Approximate values from a learned model for real and hypothetical materials (not calculations).

| Compound | Space group | Functional | Remark | Result |
|---|---|---|---|---|
| Hf₅Mg₁₀Ni₂Ag₃Pt₄ | Pbam | ML-DFT-r2SCAN | - | minimum unscreened plasma energy over polarizations 2.18 eV |
| Ba₃Ta₃Mn₂O₃F₂₂ | Pca2₁ | ML-r2SCAN+U | - | universal anisotropy factor AU 0.45 |
| HfZnPoSe5 | P-3m1 | ML-r2SCAN+rVV10 shifted to the HSE06 gap | - | refractive index at a wavelength of 589 nm 4.49 |
| nickel diantimonide (010) [Pnnm] deposited on zirconium nitride (100) [Fm-3m], fit 2 | - | ML-r2SCAN+rVV10 | - | contact potential Vc 2.64 eV |
| CoPtGa₂ | P2₁ | ML-DFT-r2SCAN | - | 550 nm reflectance 52.0 % |
| Ba₃Ca₂Bi₃Se₁₂O | P1 | ML-r2SCAN+U and HSE06 | - | largest piezoelectric energy harvesting (PEH) figure of merit 0.93 GPa |
| Mg₃Ag₂Sc | P4/mmm | ML-DFT-r2SCAN | - | solar energy absorption of an opaque layer 27.7 % |
| Cmcm ScSi(001) on R-3c AlF3(0001), fit 3 | - | ML-r2SCAN+rVV10 with HSE06 band edges | this method failed a lab check | p-type Schottky barrier 7.87 eV |